Machine-learning estimates, not calculations

F-43m VFeSb(110) on F-43m BAs(110) by ML-estimated r²SCAN+rVV10 -> interfacial work of separation 2.2 J m⁻²
NaInS2(10-14) [R-3m] covered by Ge(110) [Fd-3m] by ML-estimated r²SCAN+rVV10 -> interfacial work of separation 0.61 J m⁻²
I-43d Y2C3(110) on Im-3 IrAs3(110) by ML-estimated r²SCAN+rVV10 (remark: this method failed a lab check: work of separation) -> interfacial work of separation 3.12 J m⁻²
SiO2(100) [I-42d] covered by P2O5(100) [Pnma] by ML-estimated r²SCAN+rVV10 -> interfacial work of separation 1.16 J m⁻²
GdAlO3(100) [Pnma] covered by NbSb2(001) [C2/m] by ML-estimated r²SCAN+rVV10 (remark: this method failed a lab check: work of separation) -> interfacial work of separation 1.86 J m⁻²
Rb2S(110) [Fm-3m] covered by TaB(010) [Cmcm] by ML-estimated r²SCAN+rVV10 (remark: this method failed a lab check: work of separation) -> interfacial work of separation 1.02 J m⁻²
Ti(0001)/CeO2(111) (fluorite type) interface by ML-estimated r²SCAN+rVV10 (remark: this method failed a lab check: a work of adhesion's change between two substrates) -> interfacial work of separation 3.89 J m⁻²
Ru2B3(10-12) [P63/mmc] covered by RuB2(001) [Pmmn] by ML-estimated r²SCAN+rVV10 -> interfacial work of separation 4.91 J m⁻²
Ti3Al(20-21) [P63/mmc] covered by NbB2(0001) [P6/mmm] by ML-estimated r²SCAN+rVV10 -> interfacial work of separation 5.81 J m⁻²
F-43m GaAs(100) on I-4 ZnAl2Se4(001) by ML-estimated r²SCAN+rVV10 -> interfacial work of separation 1.84 J m⁻²
CaTi2O4(001) [Cmcm] covered by NdTe(100) [Fm-3m] by ML-estimated r²SCAN+rVV10 -> interfacial work of separation 1.15 J m⁻²
P4/mmm MnPd(001) on Pm-3m Pd3Sn(111) by ML-estimated r²SCAN+rVV10 -> interfacial work of separation 3.11 J m⁻²